# Surrogate-model predictions for possibly hypothetical materials

compound  space group  case  method  remark  result
ThTi2O6  C2/m  -  ML-r2SCAN+U  -  effective mass of a hole (m*h) 2.02 m0
YP3O9 (yttrium metaphosphate)  P21/m  (1 0 1) surface plane  ML-r2SCAN  -  surface formation energy 0.74 J/m^2
BeSiAs2 (1 0 0) surface  Pna21  from the bulk band edges  ML-HSE06  -  E_vac − E_VBM 5.45 eV
In0.375Al0.625As/AlSb on In0.375Al0.625As(110)  -  -  ML-HSE06+SOC  this method failed a lab check  Ev(In0.375Al0.625As) - Ev(AlSb) -0.91 eV
Ag3AsF8  C222  -  ML-r2SCAN+rVV10  -  E_f -1.68 eV/atom
Ta3B4/GaN(0001) metal-semiconductor junction  -  -  ML-r2SCAN with HSE06 band edges  this method failed a lab check  electron Schottky barrier 1.34 eV
DyRb5O4  P21/c  -  ML-r2SCAN  -  electronic dielectric permittivity εel (r2SCAN meta-GGA) 2.92
Ti5Si4(001)/BaNiO3(11-20) contact  -  -  ML-r2SCAN+rVV10 with HSE06 band edges  this method failed a lab check  electron Schottky barrier 0.42 eV